Approximate values: calculated results with some random noise added.

For C in place of N at the interface of In0.25Ga0.75N on GaN(0001) (2.85×10¹⁴ per cm²), the approximate HSE segregation energy (from the interior of GaN) is about -0.2 eV.
According to approximate HSE, the migration barrier (in all three dimensions) for nickel interstitial migration in Ge (neutral) equals 0.58 eV.
The approximate r²SCAN+rVV10 with HSE06 band edges number for the hole barrier from the lower sheet into the upper of a PtTe<sub>2</sub>/ZrNI van der Waals heterostructure (remark: this method failed a lab check: barrier for holes) is -1.2 eV.
The approximate HSE prediction for the segregation energy (from the interior of Si) of the Ge/Si(110) heterostructure with an interfacial Ge or Si atom replaced by Sb (1.59×10¹⁴ cm⁻²) is about -0.01 eV.
What does approximate r²SCAN give for the upper bound on the migration barrier (in all three dimensions) of silicon interstitial migration in β-Ga<sub>2</sub>O<sub>3</sub> (+4 charge state) (remark: In r2SCAN a form with the displaced host atom further from the guest, or the host further rearranged, lies up to 0.2 eV below the lowest compact form)? 2.7 eV.
Using approximate HSE, we find that the binding energy (positive if they attract) (Fermi level at the valence band's top) for a scandium–hydrogen defect pair (Sc<sub>Al</sub>–H<sub>i</sub>) in AlN is 0.76 eV.
The approximate PBE0 result for the binding energy (positive if they attract) (Mg_Hf(-2) + N_O(+5) → Mg_Hf–N_O(+3)) of a magnesium–nitrogen defect pair (Mg<sub>Hf</sub>–N<sub>O</sub>) in ordered Hf<sub>0.5</sub>Zr<sub>0.5</sub>O<sub>2</sub> (Pc, compositionally ordered alloy) (remark: the host may rearrange around N_O(+5); N_O(+5) may not be converged) is about 3.8 eV.
For vacancy-assisted diffusion of substitutional tin on aluminum sites in θ-Al<sub>2</sub>O<sub>3</sub> (-2 charge state) (remark: The r2SCAN search in the smaller supercell gave a path whose top lies 0.3 eV above this path's highest saddle in that same cell), the approximate r²SCAN migration barrier (along [0 1 0]) is about 2.6 eV.
Within approximate r²SCAN, the solute-vacancy binding energy (positive if they attract) for vacancy-assisted diffusion of substitutional zinc on nickel sites in Ni comes to about 0.10 eV.
In the approximate r²SCAN description of Cl migration by the interstitial mechanism in BAs (F-43m, zinc-blende, charge +1), the migration barrier (in all three dimensions) is 1.8 eV.
If you need the migration barrier (within the (0 0 1) plane) for chromium interstitial migration in GaN (+3 charge state, unpaired electrons: 3), approximate r²SCAN gives 1.9 eV.
Modelling interfacial Cd occupying Al or Ga lattice sites in the AlAs/GaAs(001) heterostructure (0.78×10¹⁴ cm⁻²) with approximate r²SCAN, one finds that the segregation energy (from the interior of GaAs) is 0.05 eV.
